We used a machine-learned model to estimate what the named method would give for every value below; these are not calculations or measurements. Some random noise has been added.

For the defect-defect binding energy for Ga occupying one Ge site adjacent to substitutional Co on the Ge site in germanium (remark: all defects neutral), the ML-predicted HSE06 value is 0.4 eV.
Applied to SiGe, ordered as zinc blende (the real alloy is random) containing a single P atom replacing Ge and Pt at a site normally held by Si as nearest neighbours, ML-predicted HSE06 gives the defect binding energy (pair and separate parts all uncharged, positive means bound) as 1.6 eV.
The interstitial trapping energy for the complex formed when the Hf interstitial joins a vacancy decorated with four B on adjacent substitutional sites in Ge (Fd-3m) (remark: all defects neutral), according to ML-predicted HSE06, is 5.12 eV.
Using ML-predicted HSE06, we find that the defect binding energy (pair and separate parts all uncharged, positive means bound) for one In atom in place of a host Si atom next to substitutional Pt on the Ge site in SiGe, ordered as zinc blende (the real alloy is random) is about 0.6 eV.
For the vacancy-centred Zn2Te2V cluster in silicon (remark: all defects neutral), the total binding energy at the ML-predicted HSE06 level of theory is about 9.7 eV.
For the incremental binding energy (separate cluster and interstitial minus the combined complex, all neutral) for one F atom in an interstitial position held at the dopant-decorated vacancy Sb3V in Ge (Fd-3m), the ML-predicted HSE06 value is 1.64 eV.
For Na at an interstitial site with an interstitial Sc atom as its nearest neighbour in silicon, the ML-predicted HSE06 pair binding strength (energy by which the neutral pair lies below its separate neutral constituents) is 0.52 eV.
ML-predicted HSE06 | germanium containing a single Co interstitial attached to a cluster of three B substituted next to a vacancy | incremental binding energy (separate cluster and interstitial minus the combined complex, all neutral) | about 2.5 eV
Modelling a substitutional W atom paired with a single Pd interstitial at nearest-neighbour distance in Ge (Fd-3m) with ML-predicted HSE06, one finds that the binding energy (cost of moving the two defects far apart, all species neutral) is 1.3 eV.
